Machine-learning estimates, not calculations

When a tetragonal LuVO₄(100)/trigonal CaMg₂N₂(0001) junction is calculated with estimated r2SCAN+rVV10, the work per unit area to separate the interface into two free surfaces is 0.85 J/m2.